Wherever a method is named below, the value is a machine-learned estimate of what it would give, not a calculation or measurement. Some random noise has been added.

For Ag(001) on C40-structured TaSi2(11-21) with Cl at 11.3 atoms per nm² trapped beneath the film (remark: this method has passed no lab check, and failed one on pairs that react), estimated r2SCAN+rVV10 gives the relaxed work of adhesion as about 1.0 J/m2.
The estimated r2SCAN meta-GGA interfacial work of separation (both surfaces relaxed, impurity retained by the one that binds it more strongly) for Re(0001)/HfO2(101) (tetragonal zirconia type) with 11.1 B atoms per square nanometre between film and substrate (remark: not checked against measurements) is about 1.3 J/m2.
Q: What is the estimated HSE06 hybrid DFT defect-pair binding energy for a complex of the Bi_Se substitutional defect and Mg at a site normally held by Mo at nearest-neighbour separation in monolayer MoSe2 (remark: all defects neutral)? A: 1.5 eV.
Entry for the Pt(111)/pseudobrookite-structured Ta3N5(110) interface with 0.56 ML of F (remark: not checked against measurements): estimated r2SCAN meta-GGA relaxed work of adhesion = about 0.60 J/m2.
Property: relaxed work of separation; system: Ag(111)/rock salt-structured ZrN(001) with 1.4e15 atoms/cm² of N between film and substrate (remark: this method has passed no lab check, and failed one on pairs that react); estimated r2SCAN+rVV10 value: 0.75 J/m2.
The binding energy of the complex for neutral pair from neutral constituents (positive means attraction) obtained with estimated HSE06 hybrid DFT for Fe_i–W_Ge in zincblende SiGe (F-43m, an ordered alloy) is 1.81 eV.
For a defect pair of a Sb substitutional on N and Li in an interstitial position in wurtzite AlN, the pair binding energy for neutral pair from neutral constituents (energy released on pairing) at the estimated HSE06 hybrid DFT level of theory is 0.5 eV.
Within the estimated HSE06 hybrid DFT approximation, the binding energy (positive if they attract) (between neutral defects) for a vacancy of N next to Li on N's site in Si2N2O (Cmc21) takes the value about 2.3 eV.
Using estimated r2SCAN meta-GGA, we find that the segregation energy per atom (most stable interface position minus a position inside the semiconductor) for one Al atom in an interstitial position located at the Si(111)/ZrGe boundary (remark: an idealized interface) is -2.14 eV.
Within the estimated HSE06 hybrid DFT approximation, the binding energy (positive if they attract) (between neutral defects) for La on Al's site next to Sr on Al's site in wurtzite AlN (P63mc) takes the value 0.32 eV.
Entry for interstitial Cr at the buried interface of Ca (fcc)-covered Si(111) (remark: an idealized interface): estimated r2SCAN meta-GGA interface segregation energy (lowest-energy interface site minus semiconductor bulk site) = -0.7 eV.
With estimated r2SCAN+rVV10, the relaxed work of separation (impurity left on the energetically preferred surface) for W(110)/Fe2P-structured Pd2Si(0001) with 1.4 atoms/nm² of Si between film and substrate (remark: this method has passed no lab check, and failed one on pairs that react) is 4.0 J/m2.
Estimated energy of segregation (dopant at the optimal interface site minus dopant in the semiconductor) for the Al-on-Si substitution located at the Si(001)/TiNi2Ga (relaxed from COD 1522461) boundary (remark: an idealized interface) (estimated r2SCAN meta-GGA): -1.1 eV.
Going by estimated HSE06 hybrid DFT, the E$_{b}$ (positive = bound) for neutral pair from neutral constituents for a vacancy–scandium defect pair (V$_{Al}$–Sc$_{Al}$) in θ-Al$_{2}$O$_{3}$ should be 0.45 eV.
With exchange and correlation described by estimated r2SCAN+rVV10, the relaxed separation energy per unit area for the Hf(0001)/Mo-terminated A15-structured Mo3Si(110) interface with F at 0.45 monolayer coverage (remark: this method has passed no lab check, and failed one on pairs that react) is 3.0 J/m2.
In the case of Ta(110) in contact with N-terminated ε-Fe2N-structured Ta2N(-12-11) across an interface containing S at a dose of 2.9e14 cm^-2 (remark: this method has passed no lab check, and failed one on pairs that react), the work of separation (relaxed, with the impurity staying on whichever surface gives the lower energy) from estimated r2SCAN+rVV10 is 3.05 J/m2.
With the estimated HSE06 hybrid DFT functional, the association energy (positive means attraction) for neutral pair from neutral constituents for a bromine–bismuth defect pair (BrO–BiO) in alpha-alumina works out to about 3.84 eV.
If estimated HSE06 hybrid DFT is used for a defect pair of substitutional Te and interstitial Co (Te_Ge–Coᵢ) in diamond-cubic Ge, the resulting binding energy (positive if they attract) (between neutral defects) is about 0.7 eV.
